Machine-learning estimates, not calculations

{"formula": "L21 Co2MnAl(111)/hexagonal Hf5Si3(0001) junction", "xc": "estimated r2SCAN+rVV10", "ideal work of separation [J/m²]": 4.33}